Estimates, from a fitted model

For each compound: ML-estimated thermal conductivity [W/(m K)]; ML-estimated Debye characteristic temperature [kelvins]; ML-estimated volume per atom [Å³]
As7Ca3Cd6Li3, 2.05, 276, 22.3
Ba0.39Sr0.61SnO3, 3.63, 521, 13.44
KI0.75Cl0.25, 1.99, 143, 40.7
SbVFe2 [Fm-3m], 8.8, 326, 13.65
Sr1.9Be0.1ZnAsSb, 1.13, 246, 29.0
Sm3B5O12, 5.0, 594, 10.43
Cs2Ag4S3, 0.317, 160, 26.0
TeIrSb, 8.0, 299, 21.7
LaPS4, 1.62, 269, 24.1
NiYO, 11.5, 390, 14.20
BaFe2As1.5P0.5 [I4/mmm], 2.59, 319, 19.78
NaErMo2O8, 2.76, 342, 13.32
Mo16Ca3P16, 10.6, 463, 15.76
CsPb1.94Sr0.06F5, 0.54, 171, 19.72
Na3Te2Ag, 0.91, 177, 29.3
Cd0.75Zn0.25Te, 2.62, 173, 31.9